At the ML-r2SCAN+rVV10 level, melt-quenched amorphous Li<sub>0.42</sub>Hf<sub>0.41</sub>Ti<sub>0.1</sub>Lu<sub>0.07</sub>O<sub>1.335</sub> (remark: a learned potential made the glass) shows a Young's modulus of 113 GPa.

At the ML-r2SCAN+rVV10 level, bilayer HfNBr (remark: this method failed a lab check) shows a work of separation of 0.254 J/m².

At the ML-r2SCAN+rVV10 level, C<sub>5</sub>H<sub>7</sub>BrN<sub>2</sub>O<sub>3</sub>S [P2<sub>1</sub>/c] shows a formation energy of -0.35 eV per atom.

At the ML-DFT (r2SCAN) level, BaSb<sub>2</sub>Si<sub>3</sub>O<sub>9</sub>(TeO<sub>3</sub>) [P2<sub>1</sub>3] shows a shear modulus of 47.0 GPa.

At the ML-r2SCAN+rVV10 level, amorphous Mo84Pb16 oxide (remark: a learned potential made the glass) shows a Young's modulus of 37.9 GPa.

According to ML-DFT (r2SCAN), In2Pd8Sb [C2/m] has a shear modulus of 34.2 GPa.

At the ML-HSEsol level, TlLa<sub>2</sub>CuS<sub>4</sub> [Cmcm] shows an estimated band gap of 1.90 eV.

At the ML-r2SCAN with HSE06's shift level, melt-quenched amorphous Ga<sub>0.46</sub>Sn<sub>0.27</sub>In<sub>0.21</sub>Si<sub>0.06</sub>O<sub>1.665</sub> (remark: a learned potential made the glass; this method failed a lab check) shows an estimated Tauc gap of 2.71 eV.

At the ML-r2SCAN+rVV10 level, monolayer Bi2Se3 on Au(100) shows a unrelaxed work of separation of 0.76 J/m².

According to ML-DFT (r2SCAN), the (112) surface of Mg16Zr15TiN32 [P-4m2] has a surface energy of 1.96 J/m².

According to ML-HSE06 on a learned potential's paths, Se vacancy (v<sub>Se</sub>) diffusion in NaGaSe<sub>2</sub> [I-42d] (path: the easiest) has a migration barrier of 0.57 eV.

According to ML-hybrid DFT (HSE06), K<sub>3</sub>AuSe<sub>13</sub> [P2/c] has an electronic permittivity of 6.66.